Rough figures, taken from calculations and perturbed at random

At the approximate HSE06 level, the Ge_Si-V_C complex in 4H-SiC shows a +1/0 thermodynamic level below the CBM of 1.45 eV.
At the approximate HSE06 level, Mg on B's site next to Mg on B's site in h-BN (remark: the host may rearrange around Mg_B–Mg_B(+1); Mg_B–Mg_B can rearrange into a lower defect) shows a distance of the +1/0 level below the conduction band of 4.32 eV.